Estimates for ideal, clean interfaces

| formula | method | remark | ideal work of separation (W_sep) [J/m^2] |
|---|---|---|---|
| Fm-3m MgS(100) on C2/m Y2Si2O7(110) | surrogate r2SCAN+rVV10 | - | 0.79 |
| tetragonal BaHfN2 (001)/cubic Li2Se (110) interface | surrogate r2SCAN+rVV10 | - | 0.73 |
| Pm-3m Ba3SnO(111) on F-43m AlP(100) | surrogate r2SCAN+rVV10 | this method failed a lab check: work of separation | 1.94 |
| orthorhombic Ir2Si (001)/CsCl-type HoMg (100) interface | surrogate r2SCAN+rVV10 | - | 4.1 |